Learned estimates of DFT results for known or invented materials (not simulated directly):

At the ML-DFT-r2SCAN level, Pd2NiSi (space group P21/m) shows a ΔE_f of -0.5 eV per atom.